Crystal; Symmetry; Case; Theory; Ionization energy [eV]
ZnSn₂S₃; Pnma, #62; (102) face, from the bulk band edges; ML-HSE06; 5.2
BTiSbO₆; P4₂nm, #102; (110) face, from the bulk band edges; ML-r²SCAN; 8.1